# A fitted model's guesses for materials that may not exist

Calculations on YCu₃Fe₄O₁₂ [Im3̄, cubic] with ML-r2SCAN+U and PBEsol+U yield an optical dielectric constant of 14.3.